Estimated by a model fitted to DFT

| Formula | Space group | System | Functional | Result |
|---|---|---|---|---|
| wurtzite aluminum nitride | P6_3mc, No. 186 | defect pair of interstitial Fe and Mn replacing Al | estimated HSE06 hybrid DFT | pairing energy for Mn_{Al}⁰ + Fe_{i}¹⁺ → (Mn_{Al}-Fe_{i})¹⁺ (energy cost of separating the pair) 0.97 eV |
| monoclinic HfO2 | P21/c | Fe on Hf's site next to Sc on Hf's site | estimated HSE06 hybrid DFT | pairing energy for Fe_{Hf}¹⁻ + Sc_{Hf}¹⁻ → (Fe_{Hf}-Sc_{Hf})²⁻ (energy cost of separating the pair) -0.17 eV |
| hexagonal lanthanum oxide | P-3m1, No. 164 | defect pair of Si replacing La and In replacing La | ML-estimated HSE06 hybrid DFT | pairing energy for In_{La}¹⁺ + Si_{La}¹⁺ → (In_{La}-Si_{La})²⁺ (energy cost of separating the pair) 0.35 eV |
| zinc-blende GaAs | F-43m | Si on Ga's site next to W on Ga's site | ML-estimated HSE06 hybrid DFT | pairing energy for Si_{Ga}¹⁺ + W_{Ga}¹⁻ → (Si_{Ga}-W_{Ga})⁰ (energy cost of separating the pair) 0.34 eV |
| alpha-alumina | - | defect pair of W replacing Al and Ga replacing Al | estimated HSE06 hybrid DFT | pairing energy for Ga_{Al}⁰ + W_{Al}³⁺ → (Ga_{Al}-W_{Al})³⁺ (energy cost of separating the pair) -0.04 eV |
| boron nitride (BN) | F-43m, No. 216 | defect pair of K replacing B and C replacing N | estimated HSE06 hybrid DFT | pairing energy for C_{N}⁰ + K_{B}⁰ → (C_{N}-K_{B})⁰ (energy cost of separating the pair) 2.09 eV |
| monoclinic gallium oxide | - | defect pair of Ca replacing Ga and Ag replacing Ga | ML-estimated HSE06 hybrid DFT | pairing energy for Ag_{Ga}¹⁻ + Ca_{Ga}¹⁻ → (Ag_{Ga}-Ca_{Ga})²⁻ (energy cost of separating the pair) -0.15 eV |
| hexagonal gallium nitride | - | defect pair of Zr replacing Ga and Mg replacing Ga | ML-HSE06 hybrid DFT | pairing energy for EF = Ev + Eg/2 (energy cost of separating the pair) 0.54 eV |
| zinc-blende InP | F-43m | Si on In's site next to interstitial Co | ML-estimated HSE06 hybrid DFT | pairing energy for Si_{In}¹⁺ + Co_{i}¹⁺ → (Si_{In}-Co_{i})²⁺ (energy cost of separating the pair) -0.29 eV |
| diamond cubic Si | Fd-3m | vanadium (V, which isn't a vacancy) on Si's site next to interstitial Si | ML-estimated HSE06 hybrid DFT | pairing energy for vanadium_{Si}¹⁻ + Si_{i}⁰ → (vanadium_{Si}-Si_{i})¹⁻ (energy cost of separating the pair) 2.06 eV |
| diamond-cubic germanium | Fd-3m, No. 227 | defect pair of a Zn substitutional and a N substitutional | ML-predicted HSE06 hybrid DFT | pairing energy for EF = Ev + Eg/2 (energy cost of separating the pair) 1.34 eV |
| molybdenite (molybdenum disulfide) | P6_3/mmc, No. 194 | defect pair of interstitial O and P replacing S | estimated HSE06 hybrid DFT | pairing energy for n-type limit, EF = Ec (energy cost of separating the pair) 0.25 eV |